Compound, Space group, Case, Theory, Remark, Result
Ag2InAlO4, "P-3m1, #164", -, ML-r2SCAN+rVV10, -, cohesive energy 4.6 eV/atom
Ba3ZnO4, "Pmmm, #47", -, ML-r2SCAN, -, average volume per atom 19 A^3/atom
Bi2VTe5, P-3, -, ML-r2SCAN+rVV10, -, ρ_calc 7.1 g/cm^3
CaTi2Mn4P6, P-6m2, -, ML-r2SCAN, -, N(E_F) 0.39 per eV per atom
Sc2RuNC, "P3m1, #156", -, ML-r2SCAN, -, reflectivity at the dip wavelength 42 %
Al(SeH)Se, Pca21, -, ML-r2SCAN+rVV10 and r2SCAN, -, total intensity of the IR-active modes 1489 km/mol
Ni3GeSe5, "P-3m1, #164", -, ML-r2SCAN+rVV10, -, cohesive energy 3.9 eV/atom
CaP2, "P21/c, #14", -, ML-r2SCAN, -, zero-point vibrational energy 42 meV atom⁻¹
Cs4AgPd12Au2, "Cm, #8", -, ML-r2SCAN, -, plasmonic figure of merit −ε′/ε″ at 633 nm 0.1
NaLi5O3, "P4/nmm, #129", -, ML-r2SCAN shifted to the HSE06 gap, -, refractive-index anisotropy at 589 nm 0.012
RbAlSnSe3, "P21/m, #11", -, ML-r2SCAN+rVV10 shifted to the HSE06 gap, -, refractive-index anisotropy at 589 nm 0.5
BaPd4As12, "Im-3, #204", -, ML-r2SCAN, -, absorption cross section per unit volume of a small sphere in water from 700 to 1350 nm 6.1 μm²/μm³
Ba3HfSi2O9, "C2/c, #15", -, ML-r2SCAN with spin–orbit coupling, -, valence-band spin-splitting energy 0.0 meV
CaFe2SnSe4, "Ama2, #40", 300 K, ML-r2SCAN+rVV10, -, wavenumber below which vibrational modes carry 90% of the heat current 123 cm⁻¹
Sr2PdGa2, "C2/m, #12", -, ML-r2SCAN, -, imaginary part of the interband dielectric function at 0.75 eV 44
Sb2Sn2Te5, "P63mc, #186", -, ML-r2SCAN+rVV10, -, vib. free energy (200 K) -29 meV atom⁻¹
BaSrMo2O6, I4/mmm, -, ML-r2SCAN+U, -, spontaneous magnetization 0.00 T
La3RuBi, "Pnma, #62", -, ML-r2SCAN+rVV10, -, imaginary part of the interband dielectric function at 2 eV 16
MoN2H2, P63/mmc, -, ML-r2SCAN+rVV10 and r2SCAN, -, hole-polaron mass m_pol 1.1 m₀
AgSbP2Se6, "P-31c, #163", -, ML-r2SCAN+rVV10 and r2SCAN, -, total intensity of the IR-active modes 3156 km/mol
Sc2PdPt, "Fm-3m, #225", -, ML-r2SCAN, -, plasmonic figure of merit −ε′/ε″ at 633 nm 1.0
BaRhSn2Ga, I4mm, -, ML-r2SCAN, "probably metallic, and in good metals electrons carry most of the heat", minimal lattice thermal conductivity (k_min) 0.52 W/m·K
NaAcI4, "C2/m, #12", -, ML-r2SCAN with spin–orbit coupling, -, spin-splitting energy ΔE (CB) 0 meV
NbP2NCl12, "C2/c, #15", -, ML-r2SCAN+rVV10, -, zero-point vibrational energy 47 meV atom⁻¹